Learned estimates of DFT results for possibly hypothetical materials:

Within an ML model of a dielectric-dependent hybrid with spin–orbit coupling, β-Al0.75In0.5Ga0.75O3/β-Al1.25In0.5Ga0.25O3 on a (010) β-Al0.5Ga1.5O3 substrate (remark: this method failed a lab check) is found to have a ΔEc (β-Al1.25In0.5Ga0.25O3 relative to β-Al0.75In0.5Ga0.75O3) of 0.47 eV.
Within ML-r2SCAN meta-GGA, Ca3V on amorphous HfSiO4 (remark: a learned potential made the glass; this method failed a lab check) is found to have an effective metal work function of 3.66 eV.